Estimated by a model fitted to DFT

crystal  theory  interfacial work of separation [J m-2]
orthorhombic TaVO5(010)/rhombohedral NaYS2(0001)  ML-estimated r2SCAN+rVV10  0.59